# Predictions of a model fitted to DFT for possibly hypothetical materials (not simulated directly)

When YTi7FeBC7 [P4/nmm] is calculated with ML-r2SCAN, the lowest plasma frequency ωp is 1.60 eV.
We ran ML-r2SCAN+rVV10 on ZnNb₄Te₂S₄ [No. 156] and found that its lowest plasma frequency ωp is 0.67 eV.
When YNiIn₄ [No. 63] is calculated with ML-r2SCAN, the lowest plasma frequency ωp is 3.22 eV.
We ran ML-r2SCAN on Nb4Mn3Ru [Pmmm] and found that its lowest plasma frequency ωp is 4.26 eV.
We ran ML-r2SCAN on LaMg₂CuAu₄ [No. 166] and found that its lowest plasma frequency ωp is 3.42 eV.
When Mg₂Pd₂Ga [No. 15] is calculated with ML-r2SCAN, the lowest plasma frequency ωp is 3.60 eV.
When Ti₂MnNi₃Rh₃C₃ [No. 13] is calculated with ML-r2SCAN, the lowest plasma frequency ωp is 1.58 eV.
When La2Pd3As5 [Ibam] is calculated with ML-r2SCAN, the lowest plasma frequency ωp is 2.07 eV.
When Y₄LaFe₂Zn [No. 166] is calculated with ML-r2SCAN, the lowest plasma frequency ωp is 1.90 eV.
We ran ML-r2SCAN on ScZr16Si7 [P-3] and found that its lowest plasma frequency ωp is 1.65 eV.
We ran ML-r2SCAN on La₃ZrPt₂Sn₃ [No. 189] and found that its lowest plasma frequency ωp is 1.67 eV.
We ran ML-r2SCAN on La₇Ga₂NiBi₇ [No. 62] and found that its lowest plasma frequency ωp is 0.67 eV.
When Zr12TiPt [Pbam] is calculated with ML-r2SCAN, the lowest plasma frequency ωp is 2.17 eV.
We ran ML-r2SCAN on Ni₃Cu₃Ti₂Ag [No. 189] and found that its lowest plasma frequency ωp is 2.70 eV.
When PuFeB₂ [No. 62] is calculated with ML-r2SCAN, the lowest plasma frequency ωp is 1.10 eV.
When HfRh₆Ge₃Si [No. 187] is calculated with ML-r2SCAN, the lowest plasma frequency ωp is 2.92 eV.
When La4Y11Te22 [C2/m] is calculated with ML-r2SCAN, the lowest plasma frequency ωp is 0.41 eV.
When Mo₂NiP [No. 11] is calculated with ML-r2SCAN, the lowest plasma frequency ωp is 2.71 eV.
We ran ML-r2SCAN on Pr₃Sn [No. 82] and found that its lowest plasma frequency ωp is 1.24 eV.
When diruthenium trisilicide [No. 194] is calculated with ML-r2SCAN, the lowest plasma frequency ωp is 3.11 eV.
We ran ML-r2SCAN on Dy11Pt4In9 [Cmmm] and found that its lowest plasma frequency ωp is 1.73 eV.
We ran ML-r2SCAN on NiPt₂Si₃ [No. 26] and found that its lowest plasma frequency ωp is 3.48 eV.
When La₅Rh [No. 12] is calculated with ML-r2SCAN, the lowest plasma frequency ωp is 2.18 eV.
When La₂Au₃ZnSb₄ [No. 115] is calculated with ML-r2SCAN, the lowest plasma frequency ωp is 1.72 eV.
We ran ML-r2SCAN on LaRh₃Si₂ [No. 191] and found that its lowest plasma frequency ωp is 2.76 eV.
We ran ML-r2SCAN on Ga₇Ge₉Te₈ [No. 160] and found that its lowest plasma frequency ωp is 0.59 eV.
When I₃Mg₇Rh [No. 189] is calculated with ML-r2SCAN, the lowest plasma frequency ωp is 1.63 eV.
We ran ML-r2SCAN on Ca₂MgIr₄Ga₃ [No. 115] and found that its lowest plasma frequency ωp is 2.62 eV.
When Ba₃Sr₆CeMg₂ [No. 187] is calculated with ML-r2SCAN, the lowest plasma frequency ωp is 0.84 eV.
When Ca₂Pd₂Ba [No. 11] is calculated with ML-r2SCAN+rVV10, the lowest plasma frequency ωp is 2.09 eV.
We ran ML-r2SCAN on Zr₃Cu₅ [No. 143] and found that its lowest plasma frequency ωp is 1.87 eV.
When La₄FeSn [No. 11] is calculated with ML-r2SCAN, the lowest plasma frequency ωp is 1.45 eV.